Predictions of a model fitted to DFT for materials that may not exist (not first-principles results).

crystal; space group; system; method; remark; result
Be2Zn3Co3Ir6; P-3m1; -; ML-DFT (r2SCAN); -; estimated band gap Eg 0.00 eV
ThZn₂Rb₂SeS₄; C2/m; V_Th, Δμ at the growth limit of lowest defect ΔHf; ML-r²SCAN+rVV10 with HSE06 band edges; further charges may be stable; defect formation energy with EF halfway between the VBM and CBM 2.29 eV
Sr3Gd4O9; R3; -; ML-DFT (r2SCAN); -; static dielectric constant κ 20.4
SnLi₂Br₆; Fm3̄m; -; ML-DFT (r2SCAN); -; bulk elastic modulus 15.8 GPa
film of a-Hf₀.₉Mg₀.₁O₁.₉ on InP; -; -; ML-r²SCAN with hybrid band edges; "a learned potential made the glass; this method failed a lab check"; electron tunneling barrier 2.68 eV
amorphous Zn–Hf–O (29.3 at.% Zn, 13.8 at.% Hf and 56.9 at.% O); -; -; ML-r²SCAN+rVV10; a learned potential made the glass; material density 7.13 g/cc
Sb₂S₉; C2/m; Tl_S; ML-hybrid DFT (HSE06); further charges may be stable; (-1/0) defect level above the top of the valence band 1.22 eV
Pt₅Ni₄; Cm; (100)-oriented surface; ML-DFT (r2SCAN); -; nitrogen adsorption energy calculated with the r²SCAN functional 0.33 eV
film of largely disordered PdBe on a-HfO₂; -; -; ML-DFT (r2SCAN); "a learned potential made the glass; this method failed a lab check"; effective work function of the metal on the dielectric 4.05 eV
Fd-3m HfW2(111) on Pnma BaH2(100); -; -; ML-r²SCAN+rVV10 with HSE06 band edges; this method failed a lab check; electron barrier height 1.22 eV
SnB glass (atomic ratio Sn:B = 74:26, ρ = 2.321 g/cm³); -; -; ML-r²SCAN+rVV10; a learned potential made the glass; E 74 GPa
Ca₆Sr₆Ba; P6/mmm; -; ML-DFT (r2SCAN); -; bulk elastic modulus 13.4 GPa